Surrogate-model predictions

Formula; Functional; Remark; Result
film of tetragonal SnO(001) on vacancy-ordered double perovskite Cs₂ZrCl₆(100); estimated r2SCAN+rVV10; -; separation work 0.19 J m⁻²
P-3m1 Ni2In3(01-11) on Pm-3m LaZn(110); estimated r2SCAN+rVV10; -; separation work 2.14 J m⁻²
Fm-3m Al(111) on I4/mmm MoSi2(001); estimated r2SCAN+rVV10; -; separation work 2.24 J m⁻²
film of rhombohedral RbDyO₂(101̄1) on chalcopyrite CuBS₂(110); estimated r2SCAN+rVV10; -; separation work 0.66 J m⁻²
film of hexagonal close-packed Lu(101̄0) on tetragonal TaP(103); estimated r2SCAN+rVV10; -; separation work 3.58 J m⁻²
Nb(110) on PbO(001); estimated r2SCAN+rVV10; this method failed a lab check: a work of adhesion's change between two substrates; ideal work of separation (W_sep) 0.72 J m⁻²
film of orthorhombic SiS₂(010) on cubic BaO(100); estimated r2SCAN+rVV10; -; separation work 0.24 J m⁻²
film of orthorhombic TiSi(110) on HfO₂(010) [Pbca]; estimated r2SCAN+rVV10; this method failed a lab check: work of separation; separation work 1.98 J m⁻²
film of body-centered cubic Li(111) on tetragonal Ta₂Ni(110); estimated r2SCAN+rVV10; -; separation work 2.59 J m⁻²
film of cubic YZn(111) on D019 Ti₃Al(0001); estimated r2SCAN+rVV10; -; separation work 2.97 J m⁻²
Cmc21 Sr2Nb2O7(010) on I-42d ZnGeAs2(110); estimated r2SCAN+rVV10; -; separation work 0.75 J m⁻²
film of orthorhombic BaAg₂(011) on hexagonal MoSe₂(0001); estimated r2SCAN+rVV10; this method failed a lab check: work of separation; separation work 0.77 J m⁻²